| Crystal | Space group | Method | Predicted band gap [eV] |
|---|---|---|---|
| PuZrZn6S10 | C2/m | ML-DFT-r2SCAN | 0.42 |
| MgAl2O(FeO3)2 | R-3c | ML-r2SCANh | 3.41 |
| CdCo2F6 | P-31m | ML-r2SCAN+U+rVV10 | 3.04 |
| Rb2GeO2Se | Cmcm | ML-r2SCAN+rVV10 | 2.85 |
| Cs2TeCl4 | P-62m | ML-r2SCAN+rVV10 | 2.06 |
| NiPtSi2 | P4mm | ML-DFT-r2SCAN | 0.00 |
| MnGeBr4 | C2/m | ML-r2SCAN+U+rVV10 | 2.77 |
| Sc5Bi3 | P63/mcm | ML-DFT-r2SCAN | 0.00 |
| Sc9Nb7N24 | R-3 | ML-DFT-r2SCAN | 0.00 |
| Mn5CoSi2 | P-4m2 | ML-DFT-r2SCAN | 0.00 |
| Zr2Zn2Al | P222 | ML-DFT-r2SCAN | 0.00 |
| W6V5Pt | Immm | ML-DFT-r2SCAN | 0.00 |
| Ba3AlO6 | R-3 | ML-r2SCAN+U | 0.11 |
| SrAl9HfO15(BO3) | P6_3/m | ML-DFT-r2SCAN | 5.91 |
| Cs6PaWF17 | Cmmm | ML-r2SCAN+rVV10 | 2.76 |
| UO2(PO3)2 | P2_1/c | ML-r2SCAN+rVV10 | 2.45 |